These calculated values have been blurred a little, so none is exact.

For the In0.1875Al0.375Ga0.4375N–InGaN (In content 6.25%) heterointerface, pseudomorphic on GaN(0001), approximate HSE06+SOC gives the conduction band offset of the second layer with respect to the first layer as about -0.08 eV.
For the AlAsP (P content 18.75%)–AlP heterointerface, pseudomorphic on AlAs0.8125P0.1875(001), we find the approximate HSE06+SOC conduction band offset of the second layer with respect to the first layer to be about -0.11 eV.
Next is the GaAsP (P content 56.25%)–In0.5625Al0.4375As0.1875P0.8125 heterointerface, pseudomorphic on GaAs(001), where approximate HSE06+SOC puts the conduction band offset of the second layer with respect to the first layer at 0.1 eV.
The approximate HSE06+SOC result for the conduction band offset of the second layer with respect to the first layer of the GaP–Al0.1875Ga0.8125P0.875Sb0.125 heterointerface, pseudomorphic on GaP(001) is -0.2 eV.
In the case of the β-Al0.25In0.25Ga1.5O3–β-Ga2O3 heterointerface, pseudomorphic on β-Ga2O3(−201), the conduction band offset of the second layer with respect to the first layer from approximate dielectric-dependent hybrid+SOC is about 0.06 eV.
Evaluating the conduction band offset of the second layer with respect to the first layer for Al0.25Ga0.75As0.0625Sb0.9375/In0.3125Ga0.6875As0.0625Sb0.9375 on AlSb(001) with approximate HSE06+SOC gives about -0.6 eV.
Question: For the Zn0.875Mg0.125Se0.6875Te0.3125–AlPSb (Sb content 75%) heterointerface, pseudomorphic on InP(110) (remark: this method failed a lab check: barrier for electrons), what is the conduction band offset of the second layer with respect to the first layer in approximate HSE06+SOC? Answer: about 0.3 eV.
System: the InGaAs (In content 50%)–InP heterointerface, pseudomorphic on InP(001); functional: approximate HSE06+SOC; conduction band offset of the second layer with respect to the first layer: about 0.5 eV.
The entry for the MgSeTe (Te content 31.25%)–InAs heterointerface, pseudomorphic on InAs(110) (remark: this method failed a lab check: barrier for electrons) records the approximate HSE06+SOC conduction band offset of the second layer with respect to the first layer as about -1.28 eV.
The approximate HSE06+SOC prediction for the conduction band offset of the second layer with respect to the first layer of the InGaP (In content 31.25%)–GaAs heterointerface, pseudomorphic on In0.3125Ga0.6875P(110) is about 0.08 eV.
Result for the GaSb–AlAsSb (Sb content 93.75%) heterointerface, pseudomorphic on GaSb(110), approximate HSE06+SOC level, conduction band offset of the second layer with respect to the first layer: 0.58 eV.
The value we adopt for the approximate dielectric-dependent hybrid+SOC conduction band offset of the second layer with respect to the first layer of the Ba0.5Sr0.5HfO3–LaGa0.25Sc0.75O3 heterointerface, pseudomorphic on Ba0.5Sr0.5HfO3(001) (remark: this method failed a lab check: barrier for electrons) is about 0.7 eV.
